These calculated values have been blurred a little, so none is exact.

For a system consisting of monolayer WSSe stacked on monolayer PbI₂ (remark: this method failed a lab check: barrier for holes), the approximate r2SCAN+rVV10 with HSE06 band edges valence band discontinuity ΔEv (positive if higher in PbI₂) is -1.9 eV.
Density functional theory with approximate r²SCAN puts the upper limit of the migration energy within the (1 0 0) plane for Hf migration by the interstitial mechanism in Ga2O3 (C2/m, β-phase, charge +4) (remark: In r2SCAN a form with the displaced host atom further from the guest, or the host further rearranged, lies up to 0.4 eV below the lowest compact form) at about 2.31 eV.
Next is Sn on Ge's site next to interstitial H in diamond-cubic Ge (Fd-3m), where approximate HSE puts the association energy for neutral pair from neutral constituents (isolated defects minus complex) at about 0.21 eV.
The approximate r²SCAN functional places the work of separation with slabs frozen at the interface geometry for crystalline Re₃Ni on Al₂O₃, interfacial oxygen 2 nm⁻² (remark: a learned potential made the glass) at about 1.54 J/m².
Next is interstitial iron diffusion in θ-Al₂O₃ (q=+3, unpaired electrons: 5), where approximate r²SCAN puts the activation barrier for 3D migration (upper bound) at about 1.1 eV.
The approximate HSE data give the association energy for Fermi level at the host's own trapped hole's level (isolated defects minus complex) for F on O's site next to Hf on Ga's site in beta-Ga2O3 (C2/m) as about -0.62 eV.
Approximate HSE | the vacancy-hydrogen pair (v_O–Hᵢ) in polar orthorhombic HfO₂ (Pca2₁) (remark: the atom fills the vacancy) | metastable donor ionization energy (+/0) | about 0.87 eV
Modelling the SiGe (Ge fraction 0.625)/Ge heterojunction, (110) orientation, at the in-plane lattice constant of Si₀.₂₅Ge₀.₇₅ with approximate HSE06 with spin–orbit coupling, one finds that the valence band discontinuity ΔEv (positive if higher in Si₀.₃₇₅Ge₀.₆₂₅) is -0.45 eV.
For MgS0.3125Se0.6875/AlAs0.5625Sb0.4375 on InP(110), approximate HSE06 with spin–orbit coupling gives the valence band discontinuity ΔEv (positive if higher in MgS₀.₃₁₂₅Se₀.₆₈₇₅) as -2.20 eV.
For the Al₀.₅₆₂₅Ga₀.₄₃₇₅As₀.₈₇₅P₀.₁₂₅/InGaP (In fraction 0.625) heterojunction, (001) orientation, at the in-plane lattice constant of GaAs, the conduction band discontinuity ΔEc (positive if higher in In₀.₆₂₅Ga₀.₃₇₅P) at the approximate HSE06 with spin–orbit coupling level of theory is about -0.28 eV.
In approximate r²SCAN, the E(Ga site, 2nd Al₀.₂₅Ga₀.₇₅N atomic layer) − E(main interface site) associated with Sn in place of Al or Ga at the interface of Al0.25Ga0.75N on GaN(0001) (2.85×10¹⁴ per cm²) is 0.10 eV.
The association energy for neutral pair from neutral constituents (isolated defects minus complex) for the lutetium-copper pair (Lu_Hf–Cuᵢ) in baddeleyite-type HfO₂, according to approximate HSE, is 5.1 eV.
The conduction band discontinuity ΔEc (positive if higher in GaAs₀.₂₅P₀.₇₅) obtained with approximate HSE06 with spin–orbit coupling for the AlGaP (Al fraction 0.6875)/GaAsP (P fraction 0.75) heterojunction, (001) orientation, at the in-plane lattice constant of Al₀.₉₃₇₅Ga₀.₀₆₂₅P is 0.40 eV.
